Approximate values from a learned model for real and hypothetical materials

With ML-r²SCAN+rVV10, we obtain for cubic Cd3 Mg1 Se4 in P-43m, No. 215 a shear modulus μ of 14.8 GPa.
Calculations on triclinic Ba6 Cd4 Cl3 F21 Pb2 in P1, No. 1 with ML-HSE06, on the structure from r²SCAN yield a high-frequency dielectric constant (HSE06) of 2.69.
With ML-r²SCAN+U, we obtain for monoclinic Cr1 Na1 O12 V4 in C2/c, No. 15 a predicted band-gap energy of 1.94 eV.
Calculations on O vacancy migration in orthorhombic O3 V2 in Pbcn, No. 60 (ion charge: 2, path: the easiest) with ML-HSE06 on a learned potential's paths yield an activation energy for migration of 0.83 eV.
With ML-r²SCAN+U, we obtain for monoclinic Cl6 K2 Pu1 Tl1 in P2_1/c, No. 14 a ΔE_f of -2.14 eV/atom.
With ML-HSE06 + SOC, we obtain for the In0.25Ga0.75As0.75Sb0.25/GaAsSb (68.75% Sb) heterojunction (substrate: InP(001)) (remark: this method failed a lab check) a CBO (GaAs0.3125Sb0.6875 − In0.25Ga0.75As0.75Sb0.25) of 0.41 eV.
With ML-DFT (r2SCAN), we obtain for Sn2Sb2Se5 in P-3m1 a plasma frequency ω_p of 0.91 eV.
With ML-r²SCAN+rVV10 with HSE06 band edges, we obtain for a cubic ZnTe(110)/rhombohedral RbSmS2(11-20) junction, lattice match 2 (remark: 4f levels left out) a VBO (ZnTe − RbSmS2) of 1.22 eV.
With ML-r²SCAN+rVV10, we obtain for a (1 2 0)-oriented orthorhombic Al5 Ru6 Ti1 surface in Cmmm, No. 65 a surface energy per unit area of 2.89 J/m².
Calculations on rhombohedral Ir4 Se8 Sn7 in R-3, No. 148 with ML-DFT (r2SCAN) yield an electron band mass of 0.52 m_e.
With ML-DFT (r2SCAN), we obtain for Li4RuTcO6 in C2 (remark: without LO-TO splitting) a highest Γ-point phonon frequency of 670 cm-1.
With ML-r²SCAN+rVV10, we obtain for triclinic C7H5Pr3O2 in P-1, No. 2 an electron band mass of 2.00 m_e.
With ML-r²SCAN+rVV10, we obtain for La2AlO in Cmcm a shear modulus μ of 35.1 GPa.
With ML-DFT (r2SCAN), we obtain for a (0 1 1)-oriented monoclinic Ge2 Ni3 Si1 surface in P2_1/c, No. 14 a surface energy per unit area of 1.45 J/m².
With ML-r²SCAN+rVV10, we obtain for amorphous As9Sn9Te82 (remark: a learned potential made the glass) a modulus of elasticity of 20.7 GPa.
Calculations on monoclinic As3 Ga4 Mg13 N10 P5 in Pm, No. 6 with ML-DFT (r2SCAN) yield a compression modulus of 96 GPa.
With ML-r²SCAN+rVV10, we obtain for Rb2BaSnTe4 in I-42m a hole effective mass m_p* of 0.95 m_e.
With ML-DFT (r2SCAN), we obtain for orthorhombic Ca1 O3 in Aea2, No. 41 an isotropic average of the lattice thermal conductivity tensor at 300 K without isotopic disorder (phonon Boltzmann equation, r2SCAN meta-GGA) of 3.13 W/m·K.
Calculations on a (2 1 1)-oriented tetragonal Ca1 Pd4 Te2 surface in P4_2/mnm, No. 136 with ML-DFT (r2SCAN) yield an adsorption energy of CO calculated with the r²SCAN functional of -1.61 eV.
With ML-r²SCAN+rVV10 with HSE06 band edges, we obtain for a cubic Rb2SnCl6(111)/tetragonal CuInS2(110) junction, lattice match 2 a VBO (Rb2SnCl6 − CuInS2) of -2.73 eV.
With ML-DFT (r2SCAN), we obtain for the (10-13) surface of Sc2SbI2 in P-3m1 a surface energy per unit area of 0.22 J/m².
Calculations on orthorhombic As2 O5 in Pnma, No. 62 with ML-DFT (r2SCAN) yield an electron band mass of 0.39 m_e.
With ML-DFT (r2SCAN), we obtain for orthorhombic In1 O3 Y1 in Ibca, No. 73 a predicted band-gap energy of 2.77 eV.
Calculations on 1L-PdSe2 in contact with WSi2(110) with ML-r²SCAN+rVV10 yield a work of separation without relaxation of 2.38 J/m².
With ML-DFT (r2SCAN), we obtain for hexagonal O9 Sc2 Sr3 Te1 in P6_3mc, No. 186 an electron band mass of 0.89 m_e.
With ML-r²SCAN+rVV10 with HSE06 band edges, we obtain for Rh(001) bonded to rutile-type MgF2(100) an n-type Schottky barrier height of 3.22 eV.
Calculations on hexagonal MoS2(0001) covered by monoclinic TaSe3(10-1) with ML-r²SCAN+rVV10 (remark: this method failed a lab check) yield a W_sep of 0.25 J/m².
Calculations on Rh(001) bonded to X1 oxyorthosilicate-type La2SiO5(100) with ML-r²SCAN+rVV10 with HSE06 band edges yield an n-type Schottky barrier height of 3.08 eV.
With ML-DFT (r2SCAN), we obtain for a (0 1 1)-oriented orthorhombic Ag1 La1 O7 Ta2 surface in Imma, No. 74 an ionization potential of 5.54 eV.
Calculations on a (0 1 0)-oriented monoclinic N3 V1 Zn2 surface in C2/c, No. 15 with ML-DFT (r2SCAN) yield an ionization potential of 4.84 eV.
With an ML model of the study of a defect (r²SCAN, against HSE06's band edges), we obtain for the Se(P) defect in rhombohedral Ga1 P1 S1 Zn1 in R3m, No. 160 (remark: further charges may be stable) a ΔE_f of the defect at midgap under optimal growth conditions for its formation of 0.45 eV.
Calculations on amorphous Si0.78Y0.18Al0.04O1.15N0.493 with ML-DFT (r2SCAN) (remark: a learned potential made the glass) yield a formation energy E_f of -2.44 eV/atom.